1. AgScSe2 (P3m1): ML-r²SCAN hole mass (in the ab plane) 0.56 m_e
2. Sc4Ir3In (P4/mmm): ML-r²SCAN states at Fermi level with spin-orbit coupling 0.425 per eV per atom
3. ScRuNOF6 (No. 41), at 300 K: ML-r²SCAN lattice thermal diffusivity 0.79 mm²/s
4. Y4Sb2C (No. 139): ML-r²SCAN elastic constant (C44) 24.2 GPa
5. AcBO3 (No. 11): ML-r²SCAN strongest infrared line's intensity 1452 km/mol
6. ZrZn4Co (F-43m): ML-r²SCAN mean sound speed 3.09 km/s
7. CaGe2S5 (No. 227): ML-r2SCAN+rVV10 electron density of states mass 1.57 m_e
8. Ca2AuGe (No. 123): ML-r²SCAN width of hyperbolic range 0.087 eV